# Approximate values from a learned model for known or invented materials (not first-principles results)

[ML-r2SCAN] Ta3AlO (Cmcm), (021) surface: γ_surf = 2.11 J/m^2
[ML-r2SCAN] Gd2Th2O7 (P-1): average linear thermal expansion coefficient at 300 K = 8.2 ×10⁻⁶ K⁻¹
[ML-r2SCAN] Ti in the Pd matrix (T = 750 K): grain boundary segregation free energy = -0.01 eV
[an ML model of a dielectric-dependent hybrid with spin–orbit coupling] junction between β-Al0.75In0.5Ga0.75O3 and β-Al1.25In0.25Ga0.5O3, coherently strained to (010)-oriented β-Ga2O3 (remark: this method failed a lab check): hole barrier from β-Al0.75In0.5Ga0.75O3 into β-Al1.25In0.25Ga0.5O3 = 0.18 eV